# Estimates from a network trained on simulations for real and hypothetical materials (not first-principles results)

Calculations on Cu2CdF6 (No. 58) with ML-r2SCAN meta-GGA yield a compression modulus of 53 GPa.
Calculations on LiSc3TiPS4 (No. 160) with ML-r2SCAN+D4 yield a compression modulus of 80 GPa.
With ML-r2SCAN meta-GGA, we obtain for Ag2SiSe2S (No. 36) a compression modulus of 54 GPa.
Calculations on ZrScN2 (P-6c2) with ML-DFT (PBEsol) yield a compression modulus of 234 GPa.
Calculations on SrH2Te2O8 (No. 14) with ML-r2SCAN+rVV10 yield a compression modulus of 54 GPa.
Calculations on Si6NiPd2Pt3 (No. 115) with ML-r2SCAN meta-GGA yield a compression modulus of 178 GPa.
With ML-r2SCAN meta-GGA, we obtain for VCoRhCu (No. 216) a compression modulus of 206 GPa.
Calculations on GdSiPN4 (No. 82) with ML-r2SCAN meta-GGA yield a compression modulus of 163 GPa.
Calculations on CeGeO4 (I41/amd) with ML-r2SCAN meta-GGA yield a compression modulus of 166 GPa.
Calculations on CdNb2Ti4O14 (No. 35) with ML-r2SCAN meta-GGA yield a compression modulus of 197 GPa.
With ML-r2SCAN meta-GGA, we obtain for SrCaMg2Bi2 (No. 9) a compression modulus of 34 GPa.
With ML-r2SCAN+rVV10, we obtain for K3Li3Cu4Cl14 (No. 156) a compression modulus of 24 GPa.
With ML-DFT (PBEsol), we obtain for Mg4CdS5 (No. 87) a compression modulus of 81 GPa.
With ML-r2SCAN+rVV10, we obtain for TaHTeSe (R3m) a compression modulus of 50 GPa.
Calculations on CaLa2Sc3Zn2 (R3m) with ML-r2SCAN meta-GGA yield a compression modulus of 42 GPa.
Calculations on Ca2Y3Sn4 (No. 14) with ML-r2SCAN meta-GGA yield a compression modulus of 55 GPa.